ML estimates for materials that may not exist (not calculations)

ML-r2SCAN with HSE06 band edges run on LaGe on a GaSb (001) substrate (remark: this method failed a lab check) finished: electron barrier = 0.09 eV
ML-r2SCAN+U run on La₂NiO₃Br₂ in Cccm, (110) slab, from the bulk band edges finished: ionization potential = 6.00 eV
ML-r2SCAN+rVV10 with HSE06 band edges run on cubic TiPtGe (110)/rhombohedral CaSnO₃ (101̄4) junction, fit 3 finished: valence offset (film less substrate) = 3.56 eV
ML-r2SCAN+rVV10 with HSE06 band edges run on Cd₃Te₂Se in Cc, P_{Se} defect (remark: further charges may be stable) finished: transition level above valence band (0/-1) = 0.15 eV